Rough figures, taken from calculations and perturbed at random

| Crystal | System | Functional | Migration barrier (within the (0 1 0) plane) [eV] |
|---|---|---|---|
| Hf0.5Zr0.5O2 in hafnia's polar orthorhombic form, with Hf and Zr in alternate (001) planes | He in interstitial configuration in charge state 0 | approximate r2SCAN | 1.62 |